Estimated by a model fitted to DFT

tetragonal Bi2O2Se(101)/cubic LaN(100) stack by ML-estimated r²SCAN+rVV10 -> work of separation 1.1 J/m²
Pm-3m TbMg(100) on P63mc ZnO(11-20) by ML-estimated r²SCAN+rVV10 (remark: this method failed a lab check: work of separation) -> work of separation 3.39 J/m²
P63/mmc Ti3AlC2(0001) on P42/nmc ZrO2(001) by ML-estimated r²SCAN+rVV10 (remark: this method failed a lab check: work of separation) -> work of separation 3.2 J/m²
tetragonal Zr2Si(001)/tetragonal InGaSb2(100) [zincblende (110)] stack by ML-estimated r²SCAN+rVV10 (remark: this method failed a lab check: work of separation) -> work of separation 2.34 J/m²
cubic YH2(110)/cubic TiRu(110) stack by ML-estimated r²SCAN+rVV10 -> work of separation 2.17 J/m²
Ce(111) coating on VC(110) by ML-estimated r²SCAN+rVV10 (remark: this method has passed no lab check, and failed one on pairs that react) -> work of separation 4.45 J/m²
cubic YSb(100)/cubic Y3Al5O12(100) stack by ML-estimated r²SCAN+rVV10 (remark: this method failed a lab check: work of separation) -> work of separation 1.06 J/m²
hexagonal NbN(10-11)/tetragonal CuAl2(101) stack by ML-estimated r²SCAN+rVV10 -> work of separation 3.03 J/m²
fcc Pt(110)/rhombohedral RbLaO2(10-14) stack by ML-estimated r²SCAN+rVV10 (remark: this method failed a lab check: work of separation) -> work of separation 1.6 J/m²
β′-TaRu(110)/hexagonal C(0001) stack by ML-estimated r²SCAN+rVV10 -> work of separation 1.02 J/m²
cubic Mo3Si(100)/hexagonal Co(10-10) stack by ML-estimated r²SCAN+rVV10 -> work of separation 4.04 J/m²
C15 LuIr2(111)/hexagonal WSe2(0001) stack by ML-estimated r²SCAN+rVV10 (remark: this method failed a lab check: work of separation) -> work of separation 0.99 J/m²
antiperovskite Ti3AlN(110)/orthorhombic Sr2SnS4(010) stack by ML-estimated r²SCAN+rVV10 (remark: this method failed a lab check: work of separation) -> work of separation 2.52 J/m²
bcc Mo(110)/fcc Th(111) stack by ML-estimated r²SCAN+rVV10 -> work of separation 3.6 J/m²
Pnma PdSi(011) on R-3m LiCoO2(10-14) by ML-estimated r²SCAN+rVV10 (remark: this method failed a lab check: work of separation) -> work of separation 1.97 J/m²
hexagonal TaB2(10-12)/orthorhombic Co2Si(100) stack by ML-estimated r²SCAN+rVV10 -> work of separation 5.26 J/m²